Output of a DFT surrogate.

At the ML-r2SCAN+rVV10 level, P63/mmc Ti2AlN(0001) on Im-3m Cr(100), fit 2 (remark: this method failed a lab check) shows a W_sep of 3.66 J/m^2.
At the ML-r2SCAN+rVV10 with HSE06 band edges level, S vacancy in Ra3P2S8 (space group P-3m1) (in the growth that favours it most) (remark: further charges may be stable) shows a defect formation enthalpy with the Fermi energy at midgap of 0.98 eV.
According to ML-r²SCAN, Ca2Cu2NiMoP6 (space group P42/n) has an estimated band-gap energy of 0.00 eV.
According to ML-r²SCAN, orthorhombic Zn6Au5Ca (space group Immm) has a formation energy per atom of -0.31 eV per atom.